Estimates for ideal, clean interfaces

Calculations on a Cmcm Nb$_2$B$_3$(010)/P$\bar{6}$2m SrAs(10$\bar{1}$0) junction with surrogate r2SCAN+rVV10 (remark: this method failed a lab check: work of separation) yield a separation work of 2 J/m2.